rhombohedral Sn$_{2}$O$_{3}$ (space group R$\bar{3}$), Cu at an interstitial site (Cu$_{i}$); ML-r²SCAN+rVV10, against HSE06's band edges; deepest defect transition level, from the nearer of the VBM and CBM: 1.03 eV
ZnMnO3 (space group R-3c); ML-DFT (r2SCAN); highest LO frequency of the IR-active modes: 733 cm^-1
Ca9Al12Zn3NiRh2 (space group P4mm); ML-DFT (r2SCAN); λ × ρ$_{0}$: 25.2 ×10⁻¹⁶ Ω m²
orthorhombic Sn$_{4}$Ag$_{2}$Ca (space group Cmmm); ML-DFT (r2SCAN); λ × ρ$_{0}$: 16.2 ×10⁻¹⁶ Ω m²
Na3Sc(PO4)2 (space group C2/m); ML-r²SCAN + SOC; conduction band spin splitting parameter α$_{c}$: 0.0000 eV Å
Bi3Zr4S12F (space group R3); ML-hybrid DFT (HSE06); mass density: 4.78 g/cm³
monoclinic PdAuLa$_{4}$ (space group P2$_{1}$/m); ML-DFT (r2SCAN); λ × ρ$_{0}$: 23.8 ×10⁻¹⁶ Ω m²
Rb2KCl3 (space group Immm); ML-r²SCAN shifted to the HSE06 gap + SOC; ν$_{d}$: 49.2
Mo(110) in contact with B-ended ScB$_{2}$(0001); ML-r²SCAN+rVV10 (remark: this method failed a lab check); Young–Dupré contact angle: 25 deg
Cs3Ba7Y3Ta4O26 (space group P4/mmm); ML-DFT (r2SCAN); imaginary dielectric function ε$_{2}$ (interband only) at 2 eV: 0.260
Hf5InGe3 (space group P63/mcm); ML-DFT (r2SCAN); net spin moment: 0.000 μ_B/atom
Hf3Pt2Au (space group P4/mmm); ML-DFT (r2SCAN); DOS at the Fermi level: 0.76 per eV per atom
orthorhombic AlY$_{6}$Si$_{2}$ (space group Immm); ML-DFT (r2SCAN); mass density: 4.31 g/cm³
cubic IrMnTaHf (space group F$\bar{4}$3m); ML-DFT (r2SCAN); imaginary dielectric function ε$_{2}$ (interband only) at 1.5 eV: 19.1
Ba7CuNb16O48 (space group Cm); ML-DFT (r2SCAN); mean polar LO phonon energy: 61.8 meV
Y3Mg2Ir2GaZn (space group Amm2); ML-DFT (r2SCAN); transverse wave speed c$_{T}$: 2.13 km/s